Q: What does ML-r²SCAN give for orthorhombic Ta2Ir5Ge (Pbam, No. 55)?
A: The largest principal value of ω_p is 3.0 eV.

Task: estimate the ML-r2SCAN+rVV10 result for rhombohedral Zr5As12P8Pt15 (R-3m, No. 166).
Answer: formation energy per atom including spin-orbit coupling -0.7 eV/atom

Task: estimate the ML-HSE06 + SOC result for a GaAs0.0625Sb0.9375/In0.125Ga0.875As0.4375Sb0.5625 heterostructure grown on GaAs(001).
Answer: estimated energy gap of In0.125Ga0.875As0.4375Sb0.5625 0.61 eV

Task: estimate the ML-r²SCAN result for Ti2Al3Ge4N3O12 (Cmcm).
Answer: elastic constant C11 339 GPa